{"formula": "Zn2GaPN4", "sg": "No. 31", "xc": "ML-DFT-HSE06", "estimated smallest same-k valence-to-conduction gap with SOC [eV]": 3.78}